Approximate values from a learned model for known or invented materials (not simulated directly)

Within ML-r2SCAN+U, Pb2MnBiO6 [P2_1/c, #14] (at 300 K) is found to have an off-diagonal contribution to lattice thermal conductivity in percent of 38.

K2LiAsO4 [C2/m, #12] (at 300 K) was studied in ML-r²SCAN, where its off-diagonal contribution to lattice thermal conductivity in percent equals 29.

Within ML-r2SCAN+rVV10, Sr3Ca2Mg6Si2As10 [P-1] (at 300 K) is found to have an off-diagonal contribution to lattice thermal conductivity in percent of 16.

NaGdSe2 [R-3m] (at 300 K) was studied in ML-r2SCAN+rVV10, where its off-diagonal contribution to lattice thermal conductivity in percent equals 2.

BaCaS2 [P6_3/mmc, #194] (at 300 K) was studied in ML-r²SCAN, where its off-diagonal contribution to lattice thermal conductivity in percent equals 3.

SrHgCl4 [I4_1/a, #88] (at 300 K) was studied in ML-r2SCAN+rVV10, where its off-diagonal contribution to lattice thermal conductivity in percent equals 32.

Within ML-r²SCAN, YScBAs3O12 [P-1] (at 300 K) is found to have an off-diagonal contribution to lattice thermal conductivity in percent of 19.

Within ML-r2SCAN+rVV10, Ge2PdSe2S4 [C2/m, #12] (at 300 K) is found to have an off-diagonal contribution to lattice thermal conductivity in percent of 1.

Ba3GaAs3 [Pnma, #62] (at 300 K) was studied in ML-r²SCAN, where its off-diagonal contribution to lattice thermal conductivity in percent equals 14.

LaAgW2O8 [P-1] (at 300 K) was studied in ML-r²SCAN, where its off-diagonal contribution to lattice thermal conductivity in percent equals 25.

Gd(SeO3)F [Pnma, #62] (at 300 K) was studied in ML-r²SCAN, where its off-diagonal contribution to lattice thermal conductivity in percent equals 15.

SbO(NO4) [Pna2_1, #33] (at 300 K) was studied in ML-r²SCAN, where its off-diagonal contribution to lattice thermal conductivity in percent equals 16.

Within ML-r2SCAN+rVV10, BiLaSe3 [P2_1/m, #11] (at 300 K) is found to have an off-diagonal contribution to lattice thermal conductivity in percent of 18.

Within ML-r2SCAN+rVV10, AlCrSe3 [Pnma, #62] (at 300 K) is found to have an off-diagonal contribution to lattice thermal conductivity in percent of 1.

Within ML-r²SCAN, Rb2HgO2 [Pca2_1, #29] (at 300 K) is found to have an off-diagonal contribution to lattice thermal conductivity in percent of 14.

orthorhombic neodymium orthoferrite (at 300 K) was studied in ML-r2SCAN+U, where its off-diagonal contribution to lattice thermal conductivity in percent equals 8.